Y3AlVS7 (P63), H_i, in the growth limit that most favours this defect by ML-r2SCAN+rVV10 with HSE06 band edges (remark: further charges may be stable) -> formation energy ΔE_f with the Fermi level at the center of the bandgap 1.67 eV
AlSbO4 (I41md), F_i by an ML model of the study of a defect (r2SCAN, against HSE06's band edges) (remark: further charges may be stable) -> formation energy of the defect with the Fermi level at mid-gap, under growth conditions that favour it 4.73 eV
C6H5N3 (P21/m), v_N, in the growth limit that most favours this defect by ML-r2SCAN with HSE06 band edges (remark: further charges may be stable) -> formation energy ΔE_f with the Fermi level at the center of the bandgap 1.67 eV
RbDyO2 (R-3m), Cl_O, in the growth limit that most favours this defect by ML-r2SCAN with HSE06 band edges (remark: further charges may be stable) -> formation energy ΔE_f with the Fermi level at the center of the bandgap 1.87 eV
BeGeAsP (Cc), Al on Ge's site by an ML model of the study of a defect (r2SCAN, against HSE06's band edges) (remark: further charges may be stable) -> formation energy of the defect with the Fermi level at mid-gap, under growth conditions that favour it 0.04 eV
La2ScAlO6 (P21/c), Co_Sc, in the growth limit that most favours this defect by ML-r2SCAN with HSE06 band edges (remark: further charges may be stable) -> formation energy ΔE_f with the Fermi level at the center of the bandgap -0.01 eV
Mg8TiSn7N16 (P1), N_Ti, in the growth limit that most favours this defect by ML-r2SCAN with HSE06 band edges (remark: further charges may be stable) -> formation energy ΔE_f with the Fermi level at the center of the bandgap 6.39 eV
La2CuAsS5 (Cmc21), P_i, in the growth limit that most favours this defect by ML-r2SCAN with HSE06 band edges (remark: further charges may be stable) -> formation energy ΔE_f with the Fermi level at the center of the bandgap 2.07 eV
TeSe2 (R-3m), F_Te, in the growth limit that most favours this defect by ML-r2SCAN+rVV10 with HSE06 band edges (remark: further charges may be stable) -> formation energy ΔE_f with the Fermi level at the center of the bandgap 0.67 eV
MgP2 (Pna21), Se_P by an ML model of the study of a defect (r2SCAN, against HSE06's band edges) (remark: further charges may be stable) -> formation energy of the defect with the Fermi level at mid-gap, under growth conditions that favour it 1.85 eV
RbGaSiO4 (P31c), v_O, in the growth limit that most favours this defect by ML-r2SCAN+rVV10 with HSE06 band edges (remark: further charges may be stable) -> formation energy ΔE_f with the Fermi level at the center of the bandgap 1.12 eV
SeS2 (R3m), S_i, in the growth limit that most favours this defect by ML-r2SCAN+rVV10 with HSE06 band edges (remark: further charges may be stable) -> formation energy ΔE_f with the Fermi level at the center of the bandgap 0.74 eV